Estimates, from a fitted model

For each compound: ML-estimated average volume per atom [Å³]; ML-estimated rigidity modulus [GPa]; ML-estimated energy of formation [eV/at.]; ML-estimated bulk modulus [gigapascals]
Lu4SrSi5O17: 12.64, 63, -3.53, 144
PrSrMgTaO6 [P21/c]: 12.74, 80, -3.42, 148
Al2Ba2H2OF10: 12.17, 28, -3.51, 51
Ti2H2O3: 8.69, 66, -2.15, 122
C4Ce2Cr5H7N14: 10.88, 39, -0.52, 76
Ag2Ta2Sm4Na2O13: 13.68, 56, -2.91, 119
Mg3As1.9Bi0.1: 22.7, 24, -0.72, 52
TcC2NCl2S3: 21.5, 7.7, -0.17, 12.0
ScNaLi2Cl6: 22.2, 12, -2.24, 22.4
Bi2Co3Se2 [C2/m, monoclinic]: 18.94, 30, -0.17, 68
Rb7H12Pt3.9Pd0.1C16N16O6: 16.26, 6.5, -0.41, 13.4
Os2ClF6: 14.67, 16, -1.47, 30.7
Cu3Zn4GdO12: 10.39, 69, -1.40, 172
V2TlBr3O13 [Ima2, orthorhombic]: 15.32, 17, -0.81, 28.4
VKSiO5: 13.71, 39, -2.69, 61
SrSF: 19.68, 29, -2.95, 55
BrCLi6N7W2: 13.52, 25, -0.79, 50
MoH9N3O4 [Pnma]: 9.20, 10, -0.74, 18.2
Sr2RhEr6: 33.2, 15, -0.23, 34.0
CaH4C4.75P0.25N2O5: 10.61, 12, -0.96, 23.6
SiAs2H4O9: 10.30, 32, -1.61, 48.1
MoW2: 15.69, 150, -0.03, 300
NaAuBr4: 30.3, 5.1, -0.74, 13.5
BiTaO: 18.86, 43, -1.30, 107